formula  symmetry  case  theory  remark  result
InS(010) covered by HfTe5(010)  -  -  ML-r2SCAN+rVV10 with HSE06 band edges  this method failed a lab check  φ_Bn 0.35 eV
Rh2MnRu  Fm-3m  neutral Ru vacancy, Ru-rich  ML-r²SCAN  -  E_form 1.77 eV
Pd(111) coating on KBr(110)  -  -  ML-r2SCAN+rVV10 with HSE06 band edges  -  φ_Bn 2.54 eV
Li3AuZnGaSn3  C2221, orthorhombic  (001) surface  ML-r²SCAN  -  γ_surf 0.67 J/m2
V3Pd/N-terminated diamond(001) contact  -  -  ML-r²SCAN  -  interfacial energy γ 1.98 J/m2
MnAl7  Fm-3m, cubic  migration of the Al vacancy, path: the easiest  ML-r2SCAN on a learned potential's paths  -  E_mig 0.61 eV
CaFe(CO3)2  P-1  -  ML-r2SCANh  -  ion-clamped dielectric constant 2.90
NaPt2Ag  I4/mmm, tetragonal  (001) surface  ML-r²SCAN  -  γ_surf 0.96 J/m2
CaCoRh2O5  P21, monoclinic  -  ML-r2SCAN+U  -  hole effective mass 7.7 mₑ
MoWInH  P-6m2, hexagonal  -  ML-r²SCAN  -  estimated band gap E_g 0.00 eV
P in Al at 400 K  -  -  ML-r²SCAN  -  segregation free energy at grain boundaries (ΔF_seg) -0.63 eV
non-crystalline Al–Zr–B (42 at.% Al, 34 at.% Zr and 24 at.% B)  -  -  ML-r²SCAN  a learned potential made the glass  per-atom formation energy -0.33 eV atom⁻¹
La2Zn2Sn  P4/mbm, tetragonal  (221) surface  ML-RPBE  -  E_ads(C) from RPBE 2.34 eV
CdZnTe2(112) [zincblende (110)] covered by hexagonal NbN(10-10)  -  -  ML-r2SCAN+rVV10 with HSE06 band edges  this method failed a lab check  φ_Bn 1.28 eV
W3V in contact with a-HfO2  -  -  ML-r²SCAN  a learned potential made the glass  unrelaxed W_sep 3.11 J/m2
KTl2PaS4  P2/m  -  ML-r2SCAN+rVV10  -  ΔH_f -1.29 eV atom⁻¹
CsGa3Se5  P21/c  -  ML-r²SCAN  -  ε_elec from r2SCAN 5.21
(V,U)O_x-inserted amorphous SiO2/HfO2 (inserted cations: 75% V, 25% U)  -  -  ML-r²SCAN  a learned potential made the glass; this method failed a lab check; the HfO2 is largely crystalline  Vth change -0.241 V
AuIrS2  R-3m, rhombohedral  -  ML-r2SCAN+rVV10  -  average lattice thermal conductivity κ_L at room temperature without isotope scattering (Boltzmann transport equation, r2SCAN) 40 W m⁻¹ K⁻¹
Sr8In4Te3Se10O  Fmm2  In on Sr's site  ML-r2SCAN+rVV10 with HSE06 band edges  further charges may be stable  (0/+) donor level above the valence band 1.04 eV
CdTe(110) covered by Cu3Al(021)  -  -  ML-r2SCAN+rVV10 with HSE06 band edges  this method failed a lab check  φ_Bn 0.19 eV
Cs7BaPd12S16  Cm, monoclinic  (001) surface  ML-r²SCAN  -  γ_surf 0.15 J/m2
SrBi2O4(100) deposited on NiPS3(001)  -  -  ML-r2SCAN+rVV10 with HSE06 band edges  -  barrier height for holes going from the film to the substrate 1.15 eV
Fm-3m Ni(110) on C2/c Bi2Se3O10(110)  -  -  ML-r2SCAN+rVV10 with HSE06 band edges  this method failed a lab check  φ_Bn 1.61 eV
Pd4Au5  I4/mmm, tetragonal  -  ML-r²SCAN  -  plasma frequency 5.95 eV
Ag2NiPtO4  P2/m, monoclinic  T/K = 300  ML-r2SCAN+U  -  κ_L (isotopically pure) 23.9 W m⁻¹ K⁻¹
Cs3(CO3)Cl  R-3c, rhombohedral  -  ML-r²SCAN  -  static k value 6.7
ScTa3Al3Tl3O15  P41212, tetragonal  -  ML-r2SCANh  -  static k value 39.1
NaBiO3(0001) deposited on SrUO4(11-20)  -  -  ML-r2SCAN+rVV10 with HSE06 band edges  -  barrier height for holes going from the film to the substrate -1.62 eV
Cu2ZnIn2Se5  Cm  (010) surface  an ML model of the study of adsorption in HSE06 (starting from r2SCAN+rVV10's structures)  -  CO adsorption energy (HSE06) -0.50 eV
film of MgV2O6(201) on MgO(100), fit 2  -  -  ML-r2SCAN+rVV10  this method failed a lab check  ideal work of separation 0.54 J/m2
Bi2LaPtO6  P21/c, monoclinic  -  ML-r²SCAN  without LO-TO splitting  highest Γ-point phonon frequency 584 1/cm